Learned estimates of DFT results for known or invented materials:

[ML-DFT-HSE06] TlInMo2O8 (Pnma, orthorhombic): estimated band-gap energy = 4.83 eV
[ML-DFT-HSE06] Na2HgZn3Y2Te8 (P-4): estimated band-gap energy = 1.76 eV
[ML-DFT-HSE06] Ba3SrCo2 (Immm, orthorhombic): estimated band-gap energy = 0.00 eV
[ML-DFT-HSE06] Na5NpSe5 (C2/m): estimated band-gap energy = 1.18 eV
[ML-DFT-HSE06] Ba3In2Te4 (P-3m1, trigonal): estimated band-gap energy = 1.26 eV
[ML-DFT-HSE06] Sn19H16K4O (Cc): estimated band-gap energy = 1.33 eV
[ML-DFT-HSE06] Cs4NaAc2LaTe6S (R-3m): estimated band-gap energy = 2.44 eV
[ML-DFT-HSE06] Cu2V2O7 (Cmcm): estimated band-gap energy = 3.43 eV
[ML-DFT-HSE06] MgMnAlF7 (P21/c): estimated band-gap energy = 6.31 eV
[ML-DFT-HSE06] Y11RhGe6Se6 (C2, monoclinic): estimated band-gap energy = 0.00 eV
[ML-HSEsol] Mg12Zn3GeSe16 (I-43m, cubic): estimated band-gap energy = 2.25 eV
[ML-DFT-HSE06] Ba4TiAs4 (P42/nmc, tetragonal): estimated band-gap energy = 1.22 eV
[ML-DFT-HSE06] TiRhCuAl (F-43m, cubic): estimated band-gap energy = 0.00 eV
[ML-G0W0 with spin-orbit coupling] PdSnS4 (P2/m, monoclinic): estimated band-gap energy = 1.10 eV
[ML-DFT-HSE06] Ca2CrF6 (Cmce): estimated band-gap energy = 4.30 eV
[ML-DD-RSH-CAM with spin-orbit coupling] CaPbMoO6 (P312): estimated band-gap energy = 3.89 eV
[ML-DFT-HSE06] La3Cr2GaO12 (Pmn21): estimated band-gap energy = 3.64 eV
[ML-GW (G0W0@r²SCAN)] V(SO4)2 (P21/c, monoclinic): estimated band-gap energy = 2.96 eV
[ML-DFT-HSE06] TlBiCdBr6 (P-31c, trigonal): estimated band-gap energy = 3.45 eV
[ML-DFT-HSE06] SrMoAgP2 (Pm, monoclinic): estimated band-gap energy = 0.00 eV
[ML-DFT-HSE06] Sr2Pt8Si (Amm2): estimated band-gap energy = 0.00 eV
[ML-DFT-HSE06] B3VO6 (P1, triclinic): estimated band-gap energy = 3.38 eV
[ML-DFT-HSE06] Li4BaSb2 (R-3m): estimated band-gap energy = 1.05 eV
[ML-DFT-HSE06] C10H14N3NaO5S (P-1, triclinic): estimated band-gap energy = 3.51 eV